All values below are estimates from a machine-learned model of what the named method would give, not calculations or measurements. Some random noise has been added.

Entry for the Ag interstitial bound to the In3V complex in diamond-cubic Ge (Fd-3m): ML-predicted HSE interstitial binding energy (relative to the existing neutral cluster and a distant neutral interstitial, positive if bound) = about 2.5 eV.
The value we adopt for the ML-predicted HSE total binding energy of the dopant-decorated vacancy Te2BeV in diamond cubic silicon (Fd3̄m) (remark: all defects neutral) is 7.7 eV.
The E_bind (neutral defects, energy cost of separating the pair) obtained with ML-predicted HSE for a Sb dopant on a Si site paired with a Pt dopant on a Ge site in zinc blende Si₀.₅Ge₀.₅ (an ordered alloy) is 1.2 eV.
For a system consisting of a complex of an Al-for-Ge substitution and O in an interstitial position in zinc-blende Si₀.₅Ge₀.₅ (F4̄3m, cubic, ordered alloy structure), the ML-predicted HSE binding energy Eb (neutral defects, energy cost of separating the pair) is 1.0 eV.
Going by ML-predicted r²SCAN, the interface segregation energy for the Cr/Ge(111) heterointerface hosting Ag at an interstitial site (remark: an idealized interface) should be -0.88 eV.
Note on a vacancy of O next to Nb on Si's site in α-quartz SiO2 (P3221): association energy (energy cost of separating the pair) for neutral pair from neutral constituents with ML-predicted HSE is 0.5 eV.
Property: segregation energy (minimum dopant energy over interface sites minus its energy within the semiconductor); system: the HfRu (relaxed from COD 1538250)/Si(100) interface with one Bi atom in place of a host Si atom (remark: an idealized interface); ML-predicted r²SCAN value: -0.75 eV.
The ML-predicted r²SCAN interfacial work of separation for a layer of Os(0001) on a substrate of W-terminated WC(0001) (tungsten carbide structure) with 0.38 ML of Si sandwiched between them (remark: not checked against measurements) is about 3.27 J/m2.
The ML-predicted r²SCAN prediction for the segregation energy per dopant atom of Be on the Si sublattice at the junction of a-Sc₀.₉Hf₀.₁O₁.₅₅ and Si(100) (remark: an idealized interface; a learned potential made the glass) is -1.0 eV.
ML-predicted r²SCAN segregation energy (dopant energy at the best interface site minus that inside the semiconductor) for H at an interstitial site at the boundary between Si(110) and a film of Ta₃Sn (remark: an idealized interface): -1.0 eV.
Within the ML-predicted HSE approximation, the pairing energy (neutral pair from neutral constituents, > 0 is attractive) for a W substitutional on Ge next to Mn in an interstitial position (W_Ge–Mn_i) in zinc-blende SiGe (ordered alloy phase) takes the value about 2.0 eV.
Next is a silicon-on-sulfur substitution paired with a bromine-on-sulfur substitution in zinc-blende ZnS (#216), where ML-predicted HSE puts the binding energy of the complex (positive = bound) for neutral pair from neutral constituents at 2.85 eV.
The short answer is that the ML-predicted HSE pairing energy (isolated defects minus complex) for neutral pair from neutral constituents for an Au–Na defect pair (Au(Ge)–Naᵢ) in Ge is 1.3 eV.
